# ML estimates for materials that may not exist (not calculations)

Formula, Theory, Remark, n-type SBH [eV]
SrSn(010) on a BeO(10-10) substrate, ML-r2SCAN+rVV10 with HSE06 band edges, this method failed a lab check, 3.41
C2/m CuAl(10-1) on F-43m GaAs(100), ML-r2SCAN+rVV10 with HSE06 band edges, this method failed a lab check, 0.87
Ta4AlC3(0001) on a K2SiF6(111) substrate, ML-r2SCAN+rVV10 with HSE06 band edges, this method failed a lab check, 4.89
Pnma SrRuO3(010) on P21/c Ba2TiO4(010), ML-r2SCAN+rVV10 with HSE06 band edges, this method failed a lab check, 3.15
NiAl(111) on a FeSi2(110) substrate, ML-r2SCAN+rVV10 with HSE06 band edges, this method failed a lab check, 1.09
YSe(100) on a Ba2PCl(0001) substrate, ML-r2SCAN+rVV10 with HSE06 band edges, this method failed a lab check, 0.43
WB2(0001) on an AlGaN2(010) [wurtzite (10-10)] substrate, ML-r2SCAN+rVV10 with HSE06 band edges, this method failed a lab check, 1.84
NiB(111) on a cubic C(100) substrate, ML-r2SCAN+rVV10 with HSE06 band edges, this method failed a lab check, 4.46
"P63/mmc Pm(0001) on Pmc21 AlGaN2(010) [wurtzite (10-10)], fit 2", ML-r2SCAN+rVV10 with HSE06 band edges, this method failed a lab check; 4f levels left out, 1.81
LaGa2(0001) on a ZnSb(001) substrate, ML-r2SCAN+rVV10 with HSE06 band edges, this method failed a lab check, 0.38
MgPd(111) on a RbTmO2(0001) substrate, ML-r2SCAN+rVV10 with HSE06 band edges, this method failed a lab check; 4f levels left out, 4.52
ThTe(100) on a BaCu4S3(010) substrate, ML-r2SCAN+rVV10 with HSE06 band edges, this method failed a lab check, -0.10